Estimated by a model fitted to DFT

formula & symmetry & system & theory & remark & transition level above valence band (+1/0) [eV] \\
\hline
zinc-blende GaAs & F-43m & Mo on Ga's site next to interstitial Ga & estimated HSE06 hybrid DFT & shallow levels aren't counted & 0.76 \\